Surrogate-model predictions

1. MoP(10-10) (P-6m2) on top of PbBr<sub>2</sub>(001) (Pnma): ML-r²SCAN+rVV10 (remark: this method failed a lab check: work of separation) ideal work of separation (W<sub>sep</sub>) 0.45 J m-2
2. P42/mnm V8N(100) on Fm-3m ZrO2(110): ML-r²SCAN+rVV10 (remark: this method failed a lab check: work of separation) ideal work of separation (W<sub>sep</sub>) 2.6 J m-2
3. V<sub>3</sub>B<sub>2</sub>(110) (P4/mbm) on top of BeS(110) (F-43m): ML-r²SCAN+rVV10 (remark: this method failed a lab check: work of separation) ideal work of separation (W<sub>sep</sub>) 2.45 J m-2
4. Fm-3m Au(110) on Fm-3m Pd(110): ML-r²SCAN+rVV10 ideal work of separation (W<sub>sep</sub>) 3.07 J m-2
5. CaCrO<sub>4</sub>(100) (I4<sub>1</sub>/amd) on top of Cu<sub>2</sub>MgSiS<sub>4</sub>(010) (Pmn2<sub>1</sub>): ML-r²SCAN+rVV10 ideal work of separation (W<sub>sep</sub>) 0.64 J m-2
6. Cr(110) coating on TaN-ended ε-TaN-structured TaN(0001): ML-r²SCAN+rVV10 (remark: this method has passed no lab check, and failed one on pairs that react) separation work 3.61 J m-2
7. Na(111) (Im-3m) on top of K<sub>2</sub>PtS<sub>2</sub>(001) (Immm): ML-r²SCAN+rVV10 (remark: this method failed a lab check: work of separation) ideal work of separation (W<sub>sep</sub>) 0.5 J m-2
8. AlP(100) (F-43m) on top of Ga<sub>2</sub>AsP(100) (P-4m2) [zincblende (110)]: ML-r²SCAN+rVV10 ideal work of separation (W<sub>sep</sub>) 1.35 J m-2
9. Y<sub>3</sub>Ge<sub>5</sub>(001) (Fdd2) on top of CuInO<sub>2</sub>(11-20) (R-3m): ML-r²SCAN+rVV10 (remark: this method failed a lab check: work of separation) ideal work of separation (W<sub>sep</sub>) 1.46 J m-2
10. Pnnm Zr2Se(010) on I41/amd TbVO4(100): ML-r²SCAN+rVV10 (remark: this method failed a lab check: work of separation) ideal work of separation (W<sub>sep</sub>) 2.02 J m-2
11. W<sub>2</sub>B(001) (I4/mcm) on top of PtSn(10-10) (P6<sub>3</sub>/mmc): ML-r²SCAN+rVV10 ideal work of separation (W<sub>sep</sub>) 3.18 J m-2
12. MoTe<sub>2</sub>(0001) (P6<sub>3</sub>/mmc) on top of TlI(001) (Cmcm): ML-r²SCAN+rVV10 ideal work of separation (W<sub>sep</sub>) 0.3 J m-2
13. YNiBi(110) (F-43m) on top of KH(110) (Fm-3m): ML-r²SCAN+rVV10 ideal work of separation (W<sub>sep</sub>) 0.76 J m-2
14. Cr(110) on Pd-ended PdCoO2(0001) (delafossite structure): ML-r²SCAN+rVV10 (remark: this method has passed no lab check, and failed one on pairs that react) separation work 5.64 J m-2
15. Cr<sub>3</sub>C(010) (Pnma) on top of Co<sub>2</sub>AlSi<sub>2</sub>(0001) (P-3m1): ML-r²SCAN+rVV10 ideal work of separation (W<sub>sep</sub>) 5.46 J m-2
16. Tl(0001) coating on CaMoO<sub>4</sub>(112): ML-r²SCAN+rVV10 (remark: this method failed a lab check: a work of adhesion's change between two substrates) separation work 0.43 J m-2
17. Ti<sub>2</sub>O(10-10) (P-3m1) on top of Nb<sub>3</sub>B<sub>2</sub>(100) (P4/mbm): ML-r²SCAN+rVV10 ideal work of separation (W<sub>sep</sub>) 4.9 J m-2
18. P63/mmc Hf(10-10) on I41/amd NbBO4(110): ML-r²SCAN+rVV10 (remark: this method failed a lab check: work of separation) ideal work of separation (W<sub>sep</sub>) 3.23 J m-2
19. HfIr<sub>3</sub>(110) (Pm-3m) on top of MgF<sub>2</sub>(101) (P4<sub>2</sub>/mnm): ML-r²SCAN+rVV10 (remark: this method failed a lab check: work of separation) ideal work of separation (W<sub>sep</sub>) 1.06 J m-2
20. Zr(10-10) (P6<sub>3</sub>/mmc) on top of CaTi<sub>2</sub>O<sub>4</sub>(021) (Cmcm): ML-r²SCAN+rVV10 ideal work of separation (W<sub>sep</sub>) 3.37 J m-2
21. P42/mnm TaO2(110) on Fm-3m Al(100): ML-r²SCAN+rVV10 ideal work of separation (W<sub>sep</sub>) 1.77 J m-2
22. Zr(0001) (P6<sub>3</sub>/mmc) on top of ScAl<sub>3</sub>N<sub>4</sub>(010) (Cm) [wurtzite (11-20)]: ML-r²SCAN+rVV10 (remark: this method failed a lab check: work of separation) ideal work of separation (W<sub>sep</sub>) 2.59 J m-2
23. ScB<sub>12</sub>(110) (Fm-3m) on top of ZrSiS(001) (P4/nmm): ML-r²SCAN+rVV10 ideal work of separation (W<sub>sep</sub>) 1.36 J m-2
24. Hf<sub>2</sub>Si(001) (I4/mcm) on top of NbN(100) (Fm-3m): ML-r²SCAN+rVV10 ideal work of separation (W<sub>sep</sub>) 3.17 J m-2